Values estimated by a neural network for possibly hypothetical materials (not simulated directly).

crystal; symmetry; system; functional; remark; result
Sc(0001)/LaAlO3(10−14) interface; -; -; ML-r2SCAN+rVV10 with HSE06 band edges; -; Schottky barrier height for electrons 0.80 eV
Im-3 IrP3(100)/Fm-3m BaO(100) interface; -; -; ML-r2SCAN+rVV10; this method failed a lab check; W_sep 1.13 J m-2
F-43m ZnS(110) on Pca21 PtGeSe(010); -; -; ML-r2SCAN+rVV10 with HSE06 band edges; -; valence-band edge of the film above that of the substrate -0.86 eV
SrSnO3/SrZr0.5Sn0.5O3 on KTaO3(001); -; -; an ML model of a dielectric-dependent hybrid with spin–orbit coupling; this method failed a lab check; valence-band edge of the first layer above that of the second layer -0.02 eV
(10-12) Ti2CuN surface; P6_3/mmc, no. 194; -; ML-DFT (r2SCAN); -; work function 3.48 eV
(001) HfTi2N4 surface; Cmcm, no. 63; -; ML-r2SCAN+rVV10; -; ionisation energy 5.75 eV
TaAg2SbS3O3; C2/m, no. 12; -; ML-DFT (r2SCAN); -; ΔEf -1.13 eV per atom
NiZn; Pnma, no. 62; Zn and Ni on each other's sites, charge: 0; ML-DFT (r2SCAN); -; formation energy of a close antisite pair 0.69 eV
37.7Al2O3–37.7Ta2O5–24.6HfO2 glass (mol%); -; -; ML-r2SCAN+rVV10; a learned potential made the glass; formation energy per atom (E_form) -3.19 eV per atom
CeTaGe3Mo6Ir; P-6, no. 174; -; ML-DFT (r2SCAN); -; ρ(300 K) 89 uOhm cm
BaGa2Si2O8; C2/c, no. 15; substitutional Mg on the Ga site; ML-hybrid DFT (HSE06); further charges may be stable; charge-state transition level (0/-1) referenced to the VBM 1.08 eV
CsKUF6; P312, no. 149; -; ML-r2SCAN+U and HSE06; -; static relative permittivity 6.39
Sr3Mg6Po2Ge6O27; Cmcm, no. 63; neutral Sr vacancy, strontium chemical potential at its upper limit; ML-DFT (r2SCAN); -; defect formation energy 11.05 eV
1L GaTe/Pb(111) interface; -; -; ML-r2SCAN+rVV10 with HSE06 band edges; this method failed a lab check; Schottky barrier height for electrons 0.44 eV
Ga4GeO8; C2/m; -; ML-DFT (r2SCAN); -; average LTC at 300 K excluding isotope scattering, from r2SCAN Boltzmann transport calculations 15.5 W m-1 K-1
AgIn5Te8; P-42m, no. 111; -; ML-hybrid DFT (HSE06); -; electronic dielectric constant 8.6